A fitted model's guesses (not simulated directly).

When orthorhombic NpOI₂ [No. 71] is calculated with ML-r2SCAN+rVV10, the electron effective mass m* is 5.0 mₑ.

When trigonal KP₃O₈ [No. 147] is calculated with ML-DFT (r2SCAN), the electron effective mass m* is 0.60 mₑ.

We ran ML-r2SCAN+U on cubic Cs₃CrF₆ [No. 225] and found that its electron effective mass m* is 5.2 mₑ.

When NbNiIn [F-43m] is calculated with ML-DFT (r2SCAN), the electron effective mass m* is 0.40 mₑ.

We ran ML-r2SCAN+D4, without spin-orbit coupling, over all directions on orthorhombic RbCu₂TaTe₄ [No. 40] and found that its electron effective mass m* is 1.48 mₑ.

We ran ML-r2SCAN+rVV10 on tetragonal Fr₂PaOCl₅ [No. 123] and found that its electron effective mass m* is 33 mₑ.

We ran ML-r2SCAN+rVV10 on orthorhombic CsCaI₃ [No. 62] and found that its electron effective mass m* is 0.93 mₑ.

When Cs2GeO3 [Cmcm] is calculated with ML-DFT (r2SCAN), the electron effective mass m* is 0.42 mₑ.

When orthorhombic Sr₂ScInTe₅ [No. 36] is calculated with ML-r2SCAN+rVV10, the electron effective mass m* is 0.47 mₑ.

We ran ML-r2SCAN+U on orthorhombic Sr₂YMn₂AlO₇ [No. 46] and found that its electron effective mass m* is 0.51 mₑ.

We ran ML-DFT (r2SCAN) on Cs3V5O14 [P31m] and found that its electron effective mass m* is 2.8 mₑ.

When orthorhombic Cs₂LiLuSb₂ [No. 72] is calculated with ML-r2SCAN+rVV10, the electron effective mass m* is 0.94 mₑ.

We ran ML-r2SCAN, without spin-orbit coupling, over all directions on monoclinic Ba₂RaPr₆Y₄Lu₂O₂₁ [No. 4] and found that its electron effective mass m* is 1.36 mₑ.

We ran ML-r2SCAN+U on Sr6CaMn4O13 [P21] and found that its electron effective mass m* is 9.1 mₑ.

When rhombohedral TaSb₃(MoO₄)₆ [No. 146] is calculated with ML-DFT (r2SCAN), the electron effective mass m* is 5.1 mₑ.

We ran ML-DFT (r2SCAN) on paralaurionite (Pb(OH)Cl) and found that its electron effective mass m* is 0.49 mₑ.

We ran ML-DFT (r2SCAN) on orthorhombic PbSrAmBiO₆ [No. 16] and found that its electron effective mass m* is 3.2 mₑ.

We ran ML-r2SCAN+U on orthorhombic CsCoAuF₆ [No. 74] and found that its electron effective mass m* is 3.0 mₑ.

We ran ML-r2SCAN+rVV10 on triclinic K₄Ta₂Te₁₁ [No. 2] and found that its electron effective mass m* is 1.73 mₑ.

When triclinic C₁₅H₁₃Cl₂NO₂ [No. 2] is calculated with ML-r2SCAN+rVV10, the electron effective mass m* is 7.3 mₑ.

We ran ML-DFT (r2SCAN) on trigonal AcAl(PO₄)₂ [No. 164] and found that its electron effective mass m* is 0.55 mₑ.

We ran ML-r2SCAN+rVV10 on triclinic MoNCl₃ [No. 2] and found that its electron effective mass m* is 13.3 mₑ.

When Li2Ag(VO3)2 [P-1] is calculated with ML-DFT (r2SCAN), the electron effective mass m* is 8.4 mₑ.

When Zr3Si4O14 [Amm2] is calculated with ML-DFT (r2SCAN), the electron effective mass m* is 3.7 mₑ.

When triclinic C₉H₁₁Cl₃F₂S₅ [No. 2] is calculated with ML-r2SCAN+rVV10, the electron effective mass m* is 4.8 mₑ.

We ran ML-DFT (r2SCAN) on triclinic Dy₂ZnGa₂O₇ [No. 2] and found that its electron effective mass m* is 0.38 mₑ.

When triclinic C₁₇H₁₆OS [No. 2] is calculated with ML-r2SCAN+rVV10, the electron effective mass m* is 5.8 mₑ.

We ran ML-r2SCAN+rVV10 on orthorhombic SrCaMgNP [No. 36] and found that its electron effective mass m* is 0.43 mₑ.

When Nd3BiP4O16 [P212121] is calculated with ML-DFT (r2SCAN), the electron effective mass m* is 6.7 mₑ.

We ran ML-r2SCAN+rVV10 on orthorhombic Ga₂Se₂S [No. 44] and found that its electron effective mass m* is 0.217 mₑ.

We ran ML-r2SCAN+U on Ra2MnNb2O8 [P-1] and found that its electron effective mass m* is 4.5 mₑ.

When monoclinic K₂Nb₃SbO₁₁ [No. 15] is calculated with ML-DFT (r2SCAN), the electron effective mass m* is 1.98 mₑ.